compound & symmetry & functional & predicted band gap [eV] \\
\hline
Ge10H8O8Mo & C2/c & ML-HSE06 hybrid DFT & 2.26 \\
SiS3 & Imma & ML-HSE06 hybrid DFT & 2.87 \\
Ca2V3PtO9 & Pm & ML-HSE06 hybrid DFT & 0.95 \\
Tl4Sr2CoSi2N6 & C2/m & ML-HSE06 hybrid DFT & 1.00 \\
MnTiMoO6 & P42nm & ML-HSE06 hybrid DFT & 1.34 \\
Al2SnO4 & Cm & ML-HSE06 hybrid DFT & 3.93 \\
Mn2Pd3Ge & C2/m & ML-HSE06 hybrid DFT & 0.00 \\
Ca2H6Pb3Br2N9Cl3 & P21/m & ML-HSE06 hybrid DFT & 3.85 \\
CaAl2Se4 & Cccm & ML-DD-RSH-CAM with spin-orbit coupling & 4.35 \\
W2O7 & P3m1 & ML-DD-r2SCANH with spin-orbit coupling & 3.55 \\
Hg2OS & P-1 & ML-HSE06 hybrid DFT & 1.22 \\
Fr4TlPb2BiO6 & R3m & ML-HSE06 hybrid DFT & 2.24 \\
K3NaPu2O9 & P-3m1 & ML-HSE06 hybrid DFT & 2.78 \\
Hg2MgMn2Be3Te8 & P-4 & ML-G0W0 with spin-orbit coupling & 2.10 \\
Rb2GaNp3O12 & R-3m & ML-HSE06 hybrid DFT & 2.62 \\
AsAgSe3 & C2/m & ML-GW (G0W0 from r2SCAN) & 0.77 \\